Learned estimates of DFT results for real and hypothetical materials (not calculations):

Within ML-HSE06, hexagonal SrCuAuSe<sub>3</sub> (strontium copper gold selenide) (space group P6<sub>3</sub>/m, no. 176) (remark: without LO-TO splitting) is found to have a maximum zone-center phonon frequency (no LO-TO splitting) of 230 1/cm.

Within ML-r²SCAN, α-RhBi<sub>2</sub> (remark: without LO-TO splitting) is found to have a maximum zone-center phonon frequency (no LO-TO splitting) of 186 1/cm.

Within ML-r²SCAN, tetragonal Ba<sub>3</sub>SrZr<sub>4</sub>O<sub>12</sub> (barium strontium zirconium oxide) (space group P4<sub>2</sub>/nmc, no. 137) (remark: without LO-TO splitting) is found to have a maximum zone-center phonon frequency (no LO-TO splitting) of 800 1/cm.

trigonal U<sub>2</sub>Nb<sub>12</sub>Ag<sub>6</sub>S<sub>2</sub>O<sub>45</sub> (space group P3m1, no. 156) was studied in ML-HSE06 (remark: without LO-TO splitting), where its maximum zone-center phonon frequency (no LO-TO splitting) equals 1107 1/cm.

Within ML-r²SCAN, orthorhombic YOSe (space group Cmce, no. 64) (remark: without LO-TO splitting) is found to have a maximum zone-center phonon frequency (no LO-TO splitting) of 517 1/cm.

Within ML-r²SCAN, triclinic SrHfSiGeO<sub>7</sub> (space group P1, no. 1) (remark: without LO-TO splitting) is found to have a maximum zone-center phonon frequency (no LO-TO splitting) of 969 1/cm.

monoclinic Sr<sub>7</sub>BeSi<sub>16</sub>O<sub>40</sub> (space group P2, no. 3) was studied in ML-r²SCAN (remark: without LO-TO splitting), where its maximum zone-center phonon frequency (no LO-TO splitting) equals 1197 1/cm.

Within ML-r²SCAN, orthorhombic RaBe<sub>2</sub>HgSe<sub>5</sub> (radium beryllium mercury selenide) (space group Fdd2, no. 43) (remark: without LO-TO splitting) is found to have a maximum zone-center phonon frequency (no LO-TO splitting) of 551 1/cm.

Within ML-r2SCAN+U, monoclinic LiFeTeO<sub>4</sub> (space group Pc, no. 7) (remark: without LO-TO splitting) is found to have a maximum zone-center phonon frequency (no LO-TO splitting) of 754 1/cm.

Within ML-r2SCAN+rVV10, rhombohedral NaGeBr<sub>3</sub> (space group R3c, no. 161) (remark: without LO-TO splitting) is found to have a maximum zone-center phonon frequency (no LO-TO splitting) of 203 1/cm.

tetragonal Zr<sub>2</sub>TeSe (space group P4mm, no. 99) was studied in ML-r²SCAN (remark: without LO-TO splitting), where its maximum zone-center phonon frequency (no LO-TO splitting) equals 221 1/cm.

orthorhombic strontium diiodide (space group Pnma, no. 62) was studied in ML-r²SCAN (remark: without LO-TO splitting), where its maximum zone-center phonon frequency (no LO-TO splitting) equals 137 1/cm.

SrMn2F6 (space group P-31m) was studied in ML-r²SCAN (remark: without LO-TO splitting), where its maximum zone-center phonon frequency (no LO-TO splitting) equals 416 1/cm.

rhombohedral Zr<sub>8</sub>W<sub>16</sub>O<sub>63</sub>Se (space group R3, no. 146) was studied in ML-r²SCAN (remark: without LO-TO splitting), where its maximum zone-center phonon frequency (no LO-TO splitting) equals 1079 1/cm.

orthorhombic UO<sub>2</sub>Br (space group Cmcm, no. 63) was studied in ML-r2SCAN+rVV10 (remark: without LO-TO splitting), where its maximum zone-center phonon frequency (no LO-TO splitting) equals 644 1/cm.

Within ML-r²SCAN, monoclinic H<sub>11</sub>C<sub>11</sub>SN<sub>5</sub> (space group P2<sub>1</sub>/c, no. 14) (remark: without LO-TO splitting) is found to have a maximum zone-center phonon frequency (no LO-TO splitting) of 3356 1/cm.